Machine-learning estimates, not calculations

When cubic PrHg(111) on a cubic PbTe(110) substrate is calculated with ML-r2SCAN+rVV10 (remark: this method failed a lab check: work of separation), the work of separation (WoS) is 1.54 J/m². When hexagonal MnAs(10-10) on a tetragonal CaZnF$_{4}$(001) substrate is calculated with ML-r2SCAN+rVV10 (remark: this method failed a lab check: work of separation), the work of separation (WoS) is 0.62 J/m². We ran ML-r2SCAN+rVV10 on hexagonal Nb$_{3}$Se$_{4}$(10-10) on a rhombohedral Ge$_{4}$As$_{2}$Te$_{7}$(0001) substrate (remark: this method failed a lab check: work of separation) and found that its work of separation (WoS) is 0.87 J/m². We ran ML-r2SCAN+rVV10 on TiN(001) on Al-ended AlB2(0001) (aluminium diboride structure) (remark: this method has passed no lab check, and failed one on pairs that react) and found that its interfacial cleavage energy is 1.6 J/m². When hexagonal MoN(10-10) on an orthorhombic SrZrO$_{3}$(001) substrate is calculated with ML-r2SCAN+rVV10 (remark: this method failed a lab check: work of separation), the work of separation (WoS) is 2.13 J/m². When cubic LaZn(111) on a tetragonal IrO$_{2}$(101) substrate is calculated with ML-r2SCAN+rVV10, the work of separation (WoS) is 4.41 J/m². We ran ML-r2SCAN+rVV10 on cubic InTe(111) on a hexagonal NbAu$_{2}$(11-20) substrate and found that its work of separation (WoS) is 1.79 J/m². When Pm-3m YB6(111) on I41/amd Sn(100) is calculated with ML-r2SCAN+rVV10, the work of separation (WoS) is 0.97 J/m². We ran ML-r2SCAN+rVV10 on orthorhombic ZrGe$_{2}$(010) on a hexagonal Nb$_{4}$AlC$_{3}$(0001) substrate and found that its work of separation (WoS) is 4.37 J/m². When F-43m AlSb(110) on R-3m Sr3P2O8(01-12) is calculated with ML-r2SCAN+rVV10, the work of separation (WoS) is 0.54 J/m². When cubic YNi$_{2}$(111) on a hexagonal ZrNi$_{3}$(0001) substrate is calculated with ML-r2SCAN+rVV10, the work of separation (WoS) is 3.93 J/m². We ran ML-r2SCAN+rVV10 on orthorhombic Pt$_{3}$Ge$_{2}$(001) on a cubic V(111) substrate and found that its work of separation (WoS) is 4.11 J/m². We ran ML-r2SCAN+rVV10 on cubic GeTe(100) on a tetragonal Pb$_{2}$ZrTiO$_{6}$(110) [perovskite (100)] substrate and found that its work of separation (WoS) is 0.66 J/m². We ran ML-r2SCAN+rVV10 on cubic ErMg(100) on a cubic NaH(100) substrate (remark: this method failed a lab check: work of separation) and found that its work of separation (WoS) is 0.76 J/m². When a film of Sr(111) on quartz-type SiO$_{2}$(0001) is calculated with ML-r2SCAN+rVV10 (remark: this method failed a lab check: a work of adhesion's change between two substrates), the interfacial cleavage energy is 0.35 J/m². We ran ML-r2SCAN+rVV10 on tetragonal MgF$_{2}$(100) on a rhombohedral LaAlO$_{3}$(11-20) substrate and found that its work of separation (WoS) is 1.73 J/m². We ran ML-r2SCAN+rVV10 on Fm-3m ScB12(111) on C2/m MnPS3(001) (remark: this method failed a lab check: work of separation) and found that its work of separation (WoS) is 1.01 J/m². When tetragonal Ti$_{5}$Si$_{4}$(101) on a cubic TiTc(100) substrate is calculated with ML-r2SCAN+rVV10, the work of separation (WoS) is 5.51 J/m². We ran ML-r2SCAN+rVV10 on cubic LaRu$_{2}$(111) on an orthorhombic Pt$_{2}$Ge$_{3}$(100) substrate and found that its work of separation (WoS) is 2.98 J/m². When cubic SrPd$_{2}$(100) on a cubic LiF(100) substrate is calculated with ML-r2SCAN+rVV10 (remark: this method failed a lab check: work of separation), the work of separation (WoS) is 0.54 J/m². When cubic GeTe(100) on a cubic ZnAl$_{2}$O$_{4}$(100) substrate is calculated with ML-r2SCAN+rVV10, the work of separation (WoS) is 1.13 J/m². We ran ML-r2SCAN+rVV10 on cubic TiRe(111) on an orthorhombic Ag$_{5}$SbS$_{4}$(110) substrate (remark: this method failed a lab check: work of separation) and found that its work of separation (WoS) is 2.99 J/m². We ran ML-r2SCAN+rVV10 on orthorhombic NiGe(001) on a monoclinic AlNbO$_{4}$(001) substrate (remark: this method failed a lab check: work of separation) and found that its work of separation (WoS) is 0.57 J/m². We ran ML-r2SCAN+rVV10 on cubic Fe$_{3}$Al(100) on a hexagonal Pt$_{2}$Si$_{3}$(10-10) substrate and found that its work of separation (WoS) is 3.59 J/m².